Surrogate-model predictions for possibly hypothetical materials (not calculations).

Q: What does ML-r²SCAN give for glassy In₃₇Sb₂₉Te₃₄ (remark: a learned potential made the glass)?
A: The total dielectric constant (electronic + ionic) is 34.1.